Machine-learning estimates, not calculations

When Al(100) on top of MgGeO3(11-1) is calculated with estimated r2SCAN+rVV10 (remark: this method failed a lab check: work of separation), the separation work is 1.5 J/m^2. We ran estimated r2SCAN+rVV10 on BaPd(010) on top of LaTe(100) and found that its separation work is 0.8 J/m^2. We ran estimated r2SCAN+rVV10 on HoTl(100) on top of Cr3C(011) and found that its separation work is 3.8 J/m^2. When Im-3m V(110) on Pnma CaZrO3(100) is calculated with estimated r2SCAN+rVV10 (remark: this method failed a lab check: work of separation), the separation work is 2.6 J/m^2. When P6422 TaSi2(0001) on P4/mmm MnGa(001) is calculated with estimated r2SCAN+rVV10, the separation work is 3.9 J/m^2. We ran estimated r2SCAN+rVV10 on Pmmn Ag3Sn(001) on Pnma Ca2Si(100) (remark: this method failed a lab check: work of separation) and found that its separation work is 1.4 J/m^2. We ran estimated r2SCAN+rVV10 on TaRu(110) on top of LaVO4(010) (remark: this method failed a lab check: work of separation) and found that its separation work is 2 J/m^2. We ran estimated r2SCAN+rVV10 on LaGa2(10-12) on top of Ni3Si(111) and found that its separation work is 2.6 J/m^2. We ran estimated r2SCAN+rVV10 on TaGe2(0001) on top of Bi3Se4(0001) and found that its separation work is 1.3 J/m^2. We ran estimated r2SCAN+rVV10 on P63/mmc Ti2GaN(0001) on P4/nmm LaOF(101) (remark: this method failed a lab check: work of separation) and found that its separation work is 1.4 J/m^2. We ran estimated r2SCAN+rVV10 on KAgO(101) on top of RuAl2(111) and found that its separation work is 1.4 J/m^2. When Ru5Si3(010) on top of YH2(111) is calculated with estimated r2SCAN+rVV10, the separation work is 2.6 J/m^2. When Fddd TiGe2(111) on Pm-3m YAg(100) is calculated with estimated r2SCAN+rVV10, the separation work is 3 J/m^2. We ran estimated r2SCAN+rVV10 on P63/mmc Ti2AlC(0001) on Cmcm ScSi(111) and found that its separation work is 3.4 J/m^2. When Hf5Ge3(10-10) on top of NdGaO3(001) is calculated with estimated r2SCAN+rVV10 (remark: this method failed a lab check: work of separation), the separation work is 3.1 J/m^2. We ran estimated r2SCAN+rVV10 on P4/mbm Mo3B2(100) on I4/mmm SrGa4(101) and found that its separation work is 3.3 J/m^2. We ran estimated r2SCAN+rVV10 on LaTe(100) on top of TeO2(101) (remark: this method failed a lab check: work of separation) and found that its separation work is 2.4 J/m^2. When P21/m TaS3(10-1) on P-3m1 MgBr2(0001) is calculated with estimated r2SCAN+rVV10 (remark: this method failed a lab check: work of separation), the separation work is 0.2 J/m^2. When Fe(100) on top of Pt(111) is calculated with estimated r2SCAN+rVV10, the separation work is 5 J/m^2. We ran estimated r2SCAN+rVV10 on PtGe2(110) on top of MnPt(001) and found that its separation work is 3.2 J/m^2. We ran estimated r2SCAN+rVV10 on Fd-3m ZrMo2(110) on Fm-3m Co(110) and found that its separation work is 4.6 J/m^2. When P-3m1 ZrTe2(0001) on P213 RhSi(100) is calculated with estimated r2SCAN+rVV10, the separation work is 0.9 J/m^2. When Au(111) on top of BaI2(101) is calculated with estimated r2SCAN+rVV10 (remark: this method failed a lab check: work of separation), the separation work is 0.6 J/m^2. When FePt(101) on top of hexagonal YSi2(10-10) is calculated with estimated r2SCAN+rVV10, the separation work is 3.2 J/m^2.